{"compound": "Fe4SSe3", "space_group": "P-1", "system": "at 300 K", "method": "ML-r2SCAN+rVV10", "isotopically pure lattice thermal conductivity [W/mK]": 2.81}
{"compound": "rhombohedral Nb2Tl4SbN4F", "space_group": "R-3m, #166", "method": "ML-r2SCAN", "bulk resistivity at room temperature [micro-ohm cm]": 42.5}
{"compound": "tetragonal NdDyO2Te", "space_group": "I4mm, #107", "system": "interstitial Ag", "method": "an ML model of the study of a defect (r2SCAN, against HSE06's band edges)", "remark": "further charges may be stable", "defect formation enthalpy at mid-gap EF under the growth conditions most favourable to the defect [eV]": 2.19}
{"compound": "NaTa0.25Sb0.75O3/LaAlO3 heterojunction, coherently strained to (001)-oriented BiAlO3", "method": "an ML model of a dielectric-dependent hybrid + spin-orbit coupling", "remark": "this method failed a lab check", "CBM of LaAlO3 relative to NaTa0.25Sb0.75O3 [eV]": 1.61}
{"compound": "melt-quenched amorphous In-Te-Se-S (18 at.% Te, 16 at.% Se and 15 at.% S, balance In)", "method": "ML-r2SCAN+rVV10", "remark": "a learned potential made the glass", "E [GPa]": 35.7}
{"compound": "ThSeS in bilayer form", "method": "ML-r2SCAN+rVV10", "remark": "this method failed a lab check", "work of separation [J m-2]": 0.348}
{"compound": "Na2TlCeBr6", "space_group": "R3", "method": "ML-r2SCAN+U+rVV10", "effective mass of electrons [mₑ]": 48}
{"compound": "SrNiAl3", "space_group": "Cmmm", "system": "(100) surface", "method": "ML-r2SCAN", "DFT-r2SCAN adsorption energy of atomic hydrogen [eV]": -0.70}